{"compound": "SmScRe2Si2", "space_group": "Pmn21", "method": "ML-DFT (r2SCAN)", "compression modulus [GPa]": 153}
{"compound": "Cd1 Fe1 Pd2 S6", "space_group": "C2/m", "method": "ML-r2SCAN+rVV10", "estimated electronic band gap [eV]": 0.00}
{"compound": "WSi₂(110)/NbSe₂(0001)", "method": "ML-r2SCAN+rVV10", "remark": "this method failed a lab check", "work of separation [J m-2]": 1.28}
{"compound": "sodium lanthanum sulfide", "space_group": "I4₁/amd", "system": "As_S defect", "method": "ML-hybrid DFT (HSE06)", "remark": "further charges may be stable", "(+/0) donor level above the valence band [eV]": 0.97}
{"compound": "Co2Mn2O5(SO3)2", "space_group": "P21/m", "system": "(001) surface, from the bulk band edges", "method": "ML-hybrid DFT (HSE06)", "IP [eV]": 7.49}
{"compound": "orthorhombic perovskite zinc metagermanate", "system": "As_Ge defect", "method": "an ML model of the study of a defect (r2SCAN, against HSE06's band edges, with one trapped carrier's self-interaction removed)", "remark": "further charges may be stable", "defect formation enthalpy at mid-gap E_F under the growth conditions most favourable to the defect [eV]": 0.00}
{"compound": "NbCuGe", "space_group": "Pnma", "method": "ML-hybrid DFT (HSE06)", "estimated electronic band gap [eV]": 0.00}
{"compound": "NaNbO3/Ba0.5Sr0.5TiO3 on La0.5Y0.5Al0.5Lu0.5O3(001)", "method": "an ML model of a dielectric-dependent hybrid+SOC", "remark": "this method failed a lab check", "E_c(Ba₀.₅Sr₀.₅TiO₃) - E_c(NaNbO₃) [eV]": 0.28}
{"compound": "two-layer TaP₂Br₂ slab", "method": "ML-r2SCAN+rVV10", "remark": "this method failed a lab check", "work of separation [J m-2]": 0.237}
{"compound": "Au1 Fe1 Si2", "space_group": "Cmme", "method": "ML-DFT (r2SCAN)", "estimated electronic band gap [eV]": 0.00}
{"compound": "CaCu4As3", "space_group": "P4/mmm", "method": "ML-DFT (r2SCAN)", "modulus of rigidity [GPa]": 31.6}
{"compound": "LaRhBi2", "space_group": "P4/nmm", "method": "ML-DFT (LDA)", "compression modulus [GPa]": 79}